Predictions of a model fitted to DFT for known or invented materials (not simulated directly):

[ML-r2SCAN+rVV10] RbLiIrCl₆ in P312, No. 149: CB1–CB2 separation within the CBM spin channel = 2.60 eV
[ML-r2SCAN+U] Zn₉Ga₂Fe₃Co₆O₄₀ in P6₃mc, No. 186: CB1–CB2 separation within the CBM spin channel = 0.01 eV
[ML-r2SCAN+U] LiMgVO4 in Pnma: CB1–CB2 separation within the CBM spin channel = 0.00 eV
[ML-r2SCAN+U] LiCrI₄ in Imma, No. 74: CB1–CB2 separation within the CBM spin channel = 0.02 eV
[ML-r2SCAN+rVV10] Mn₈H₁₆Cl₂O₄Ca in P-1, No. 2: CB1–CB2 separation within the CBM spin channel = 0.05 eV
[ML-DFT (r2SCAN)] CaMnPoO₆ in P312, No. 149: CB1–CB2 separation within the CBM spin channel = 0.52 eV
[ML-r2SCAN+U] RbCs₂CeBr₆ in R3, No. 146: CB1–CB2 separation within the CBM spin channel = 0.00 eV
[ML-DFT (r2SCAN)] NaCuNp₂O₂Te₂ in P-4m2, No. 115: CB1–CB2 separation within the CBM spin channel = 0.02 eV
[ML-DFT (r2SCAN)] SnAuNpS3 in P21/m: CB1–CB2 separation within the CBM spin channel = 0.07 eV
[ML-r2SCAN+U] CuGa₂SnO₆ in R-3m, No. 166: CB1–CB2 separation within the CBM spin channel = 0.05 eV
[ML-r2SCAN+U] Ti5Cu3BiO13 in R3m: CB1–CB2 separation within the CBM spin channel = 0.02 eV
[ML-r2SCAN+rVV10] Rb3U2ZrS9 in P-3m1: CB1–CB2 separation within the CBM spin channel = 0.01 eV